Surrogate-model predictions

crystal; space group; system; functional; remark; result
θ-Al2O3; C2/m; nearest-neighbour pair of the Be_Al substitutional defect and the Hf_Al substitutional defect; ML-estimated HSE06; shallow levels aren't counted; transition level for +1/0 relative to the VBM 0.54 eV
rock-salt MgO; -; Br at a site normally held by O with substitutional Sn on the Mg site as its nearest neighbour; ML-estimated HSE06; shallow levels aren't counted; thermodynamic +1/0 level above the valence band 5.8 eV
monoclinic ZrO2; P21/c; calcium substituting for zirconium next to the zirconium vacancy; surrogate HSE06; shallow levels aren't counted; ε(0/-2) referenced to the valence band edge 1.53 eV
h-BN; -; oxygen substituting for nitrogen paired with phosphorus on the nitrogen site; surrogate HSE06; shallow levels aren't counted; transition level for +1/-1 relative to the VBM 4.25 eV
quartz (SiO2); P3221; nearest-neighbor pair of an O_i interstitial and Be at a Si site; ML-predicted HSE06; shallow levels aren't counted; position of the -2/-4 level above the VBM 5.98 eV
wurtzite ZnO; P63mc; nearest-neighbor pair of an extra, interstitial Fe atom and a F atom occupying an O site; ML-HSE06; shallow levels aren't counted; thermodynamic +3/+2 level above the valence band 0.73 eV
silicon; -; Na_i defect immediately neighbouring S on the Si sublattice; ML-predicted HSE06; shallow levels aren't counted; location of ε(+2/+1) above the valence band edge 0.09 eV
beta-Si3N4; P63/m; nearest-neighbour pair of Hf substituting for Si and one Sb atom in place of a host Si atom; ML-HSE06; shallow levels aren't counted; transition level above valence band (+1/-1) 3.36 eV